These calculated values have been blurred a little, so none is exact

Q: What does approximate hybrid DFT (HSE06) give for N on O's site next to interstitial Cu in monoclinic HfO2 (P21/c)?
A: The E(+2/+1) - E_VBM is 1.61 eV.